Estimates from a network trained on simulations for possibly hypothetical materials (not calculations):

We ran ML-r2SCAN+rVV10 on C12H13CuNO3 [P-1] and found that its formation enthalpy is -0.22 eV atom⁻¹. When the CrFe2Ga (331) surface [Fm-3m] is calculated with ML-DFT-PBEsol, the work function is 4.51 eV. We ran ML-DFT-HSE06 on H13C16SN8 [C2] and found that its high-frequency dielectric constant is 2.98. When the In0.4375Ga0.5625As0.5625P0.4375/AlAs interface, (001) orientation, at the in-plane lattice constant of GaAs is calculated with ML-HSE06 with spin–orbit coupling (remark: this method failed a lab check), the conduction band offset (second layer relative to the first layer) is 0.21 eV. We ran ML-DFT-r2SCAN on a Pt2Ge contact on Si(001), with interfacial Pt and found that its areal energy density of the interface is -0.54 J m-2. We ran ML-HSE06 with spin–orbit coupling on Al0.6875Ga0.3125As/In0.375Al0.625P on InP(001) (remark: this method failed a lab check) and found that its valence band offset (first layer relative to the second layer) is 0.35 eV. When I4/mcm Ta2Ni(101) on Fm-3m CdF2(110), fit 3 is calculated with ML-r2SCAN+rVV10 with HSE06 band edges (remark: this method failed a lab check), the n-type SBH is 0.10 eV. We ran an ML model of a dielectric-dependent hybrid with spin–orbit coupling on the β-AlGa0.5In0.5O3/β-In0.5Al1.5O3 interface, (001) orientation, at the in-plane lattice constant of β-Al0.5Ga1.5O3 (remark: this method failed a lab check) and found that its valence band offset (first layer relative to the second layer) is 0.30 eV. When Nb0.55Ta0.38W0.07O2.535 glass is calculated with ML-r2SCAN+rVV10 (remark: a learned potential made the glass), the energy of formation is -2.86 eV atom⁻¹. When monolayer h-BN contacted by TiSe2 is calculated with ML-r2SCAN+rVV10, the unrelaxed work of adhesion is 0.26 J m-2. When a NbCrN contact on GaN(0001) is calculated with ML-DFT-r2SCAN, the areal energy density of the interface is 0.00 J m-2. When F2OSeTl2 [P63/m] (at 300 K) is calculated with ML-DFT-r2SCAN, the monoisotopic lattice thermal conductivity is 0.54 W/(m·K). When AlRu on amorphous Al2O3 is calculated with ML-DFT-r2SCAN (remark: a learned potential made the glass; this method failed a lab check), the effective workfunction Φ_eff is 3.94 eV. We ran ML-r2SCAN+U on AsF40Mg13V6 [Pmmm] and found that its modulus of elasticity in shear is 48.3 GPa. We ran ML-DFT-r2SCAN on the BeTe (21-30) surface [P63mc] (from the bulk band edges) and found that its ionization potential is 5.29 eV. When Ga and Nb on each other's sites in NbGa3 [I4/mmm] (charge: 0) is calculated with ML-DFT-r2SCAN, the E_f (close antisite pair) is 3.60 eV. When a film of trigonal Si3N4(10-10) on Ba3As2O8(01-12) is calculated with ML-r2SCAN+rVV10 with HSE06 band edges, the valence band offset (film relative to the substrate) is 1.94 eV. When At2O15S2Se2 [P1] is calculated with ML-r2SCAN+rVV10, the electron effective mass m* is 2.20 m_e. When the CdHg2Se3 (20-1) surface [Cc] (from the bulk band edges) is calculated with ML-DFT-r2SCAN, the ionization potential is 5.57 eV. We ran ML-DFT-r2SCAN on a WB contact on 3C-SiC(110) and found that its areal energy density of the interface is 2.65 J m-2. We ran ML-r2SCAN with HSE06 band edges on Zr2Ag on GaN(10-10) (remark: this method failed a lab check) and found that its n-type SBH is 0.66 eV. We ran ML-r2SCAN+rVV10 on Al6Ge39Sb22Te33 glass (remark: a learned potential made the glass) and found that its Young's modulus is 36.3 GPa. We ran ML-r2SCAN+rVV10 on Ni(111) on TiSi(110) (FeB structure) (remark: this method failed a lab check) and found that its ideal work of separation is 3.84 J m-2. When AlSi2Sr [Pnma] is calculated with ML-DFT-r2SCAN, the formation enthalpy is -0.32 eV atom⁻¹. When P0.76Hf0.24O2.38 glass is calculated with ML-r2SCAN+rVV10 (remark: a learned potential made the glass), the Young's modulus is 62 GPa. When InRbTe2 [P-43n] is calculated with ML-r2SCAN+rVV10, quasi-harmonic to first order, the average linear CTE at 300 K (r2SCAN) is 23.0 ×10⁻⁶ K⁻¹. We ran ML-DFT-HSE06 on Cs4Cu3Se5Y [P-1] and found that its high-frequency dielectric constant is 4.41. We ran ML-DFT-r2SCAN on a PtSb contact on GaAs(110) and found that its areal energy density of the interface is 0.62 J m-2. We ran ML-DFT-r2SCAN on CaGaSn [P63/mmc] and found that its resistivity ρ at 300 K is 52 μΩ cm. When CsO6SbTe [P312] is calculated with ML-DFT-r2SCAN, the electron effective mass m* is 0.53 m_e. We ran ML-DFT-r2SCAN on Eu3Y3B2MoWO18 [C2/c] and found that its modulus of elasticity in shear is 63 GPa. When the (01-12) surface of Mg5B4 [R-3m] is calculated with ML-DFT-r2SCAN, the surface energy γ is 1.15 J m-2.